* copper magnesium gallium oxide (Cu$_{3}$MgGa$_{2}$O$_{8}$) (R$\bar{3}$m, #166), neutral copper vacancy defect ($\mathrm{v_{Cu}}$), μ_Cu at the Cu-rich limit: ML-r2SCAN+U energy of formation 3.65 eV
* potassium yttrium oxide (KYO$_{2}$) (R$\bar{3}$m, #166): ML-DFT (r2SCAN) effective mass of electrons 0.71 m_0
* AgMg(110) on a trigonal boria-type boron oxide (01$\bar{1}$1) substrate: ML-r2SCAN+rVV10 with HSE06 band edges E$_{c}$ − E$_{F}$ at the interface 2.38 eV
* rhombohedral PdCoO$_{2}$(01$\bar{1}$2)/zinc-blende aluminum antimonide (110): ML-r2SCAN+rVV10 (remark: this method failed a lab check) work of interfacial separation 1.51 J/m^2
* intermetallic MoCrNi$_{2}$ (P4/mmm, #123): ML-DFT (r2SCAN) elastic shear modulus 111 GPa
* sodium lanthanum yttrium sulfide (Na$_{4}$La$_{3}$YS$_{8}$) (R3m, #160): ML-hybrid DFT (HSE06) predicted bandgap 3.35 eV
* rhombohedral molybdenum disulfide (0001) deposited on cubic germanium(100): ML-r2SCAN+rVV10 with HSE06 band edges valence band discontinuity ΔE$_{v}$ (positive if higher in the film) -0.80 eV
* non-crystalline Si$_{0.82}$C$_{0.18}$ (ρ = 2.384 g/cm³): ML-r2SCAN+rVV10 (remark: a learned potential made the glass) Young's modulus of elasticity 137 GPa
* Ba2Zn2As2O (P63/mmc): ML-hybrid DFT (HSE06) predicted bandgap 1.32 eV
* zinc(0001) on a silica(101) (α-cristobalite type) substrate: ML-r2SCAN+rVV10 with HSE06 band edges E$_{c}$ − E$_{F}$ at the interface 3.63 eV
* YCu6Ga6 (Immm): ML-DFT (r2SCAN) predicted bandgap 0.00 eV
* TaMo35N19 (Cm): ML-DFT (r2SCAN) bulk elastic modulus 331 GPa
* gadolinium stannate (Cm, #8): ML-DFT (r2SCAN) electronic part of the relative permittivity (ε$_{el}$) 4.18
* single-layer platinum ditelluride supported on nickel monoaluminide (110): ML-r2SCAN+rVV10 with HSE06 band edges (remark: this method failed a lab check) E$_{c}$ − E$_{F}$ at the interface 0.86 eV
* rhombohedral bismuth telluride (0001) deposited on cubic dysprosium oxide (110): ML-r2SCAN+rVV10 with HSE06 band edges (remark: 4f levels left out) valence band discontinuity ΔE$_{v}$ (positive if higher in the film) 1.04 eV
* intermetallic Mg$_{3}$Hf$_{2}$TiAu$_{6}$ (103) (I4/mmm, #139): ML-DFT (r2SCAN) WF 3.99 eV